Machine-learning estimates for materials that may not exist (not calculations).

yttrium sesquitelluride [P-31c, #163], 300 K
functional: ML-r2SCAN+rVV10
heat capacity weighted anharmonic linewidth percent of frequency: 1.21

CaFeHf(PO4)3 [R3], at 300 K
functional: ML-r2SCAN+U
lattice thermal conductivity in 100 nm grains: 1.36 W/(m K)

ZnMg<sub>3</sub>(P<sub>2</sub>O<sub>7</sub>)<sub>2</sub> [P2<sub>1</sub>/c, #14]
functional: ML-r2SCAN shifted to the HSE06 gap
estimated onset above band gap: 0.749 eV

Ni<sub>2</sub>Mn<sub>3</sub>O<sub>8</sub> [Pmn2<sub>1</sub>, #31]
functional: ML-r2SCAN+U
electron mass (along c): 1.88 m_e